Compound, Symmetry, Functional, Estimated bandgap [eV]
NiPtP, Pmm2, ML-HSE06, 0.00
PdTiPtAl, F-43m, ML-HSE06, 0.00
Mg3In36CrN40, Pm, ML-HSE06, 0.96
Cs2PdGe2S4, Ama2, ML-HSE06, 2.51
Bi3ScO6, Ia-3, ML-HSE06, 3.16
MgZnPtO4, Imma, ML-GW (G0W0@r²SCAN), 3.09
Sr2ScBiCu2O7, Ima2, ML-HSE06, 2.40
KScSn2F8, P2_1, ML-HSE06, 4.98
RbOsSe2F, P2_1/m, ML-HSE06, 1.32
SrLaAlGa9Ru2O3, Pmn2_1, ML-HSE06, 0.00
Sc4TiCo5, P4/mmm, ML-HSE06, 0.00
Ca3MnNb2O9, P-3m1, ML-HSE06, 2.18
AgScV2Te4, Pmna, ML-HSE06, 1.45
Y2SeS2, Immm, ML-HSE06, 2.82
SrY2Be2Zn4Te10, I4/mmm, ML-HSE06, 0.87
Cu3Sb3TeS2, Pbca, an ML model of an optimally tuned hybrid with spin-orbit coupling, 0.73